Estimates, from a fitted model

For each compound: ML-estimated indentation hardness [gigapascals]; ML-estimated volume modulus [GPa]; ML-estimated highest phonon frequency [cm⁻¹]; ML-estimated thermal conductivity k [W/(m K)]
Eu2FSi3: 5.0, 60, 410, 2.6
Co2GeGa2: 6.4, 153, 300, 33
Mg0.23Cu0.77Hf2O5: 11.1, 172, 790, 2.9
Rh0.416Ni0.624Ti1.93: 7.6, 160, 320, 7.3
Mn2.66Rh4.85Au0.15B2: 6.5, 212, 490, 15
Ti0.3Hf0.7C: 28.0, 238, 630, 33
PtMnCoFe: 3.17, 175, 260, 30
Ni2ScB3: 19.0, 208, 780, 29
Ti5SiP2: 12.6, 151, 480, 9
ScRh3B0.3Si0.7: 8.3, 209, 510, 15
Rh0.05Pd0.95: 0.79, 193, 220, 57
CaTbSbSiP2: 4.92, 62, 460, 2.0
SnGaCuS3: 2.63, 48.8, 350, 1.2
Cu2Sr4O: 2.02, 31.9, 290, 4.4
Pt2V14Ca: 6.9, 170, 350, 13
Co3O2: 5.7, 173, 490, 9
Ti2N2O: 12.1, 197, 770, 7.7
CoNb2: 8.4, 202, 300, 15
TiNa2SeS6: 1.30, 27.5, 480, 1.0
Sb0.9Mg0.1: 1.40, 38.9, 200, 5.5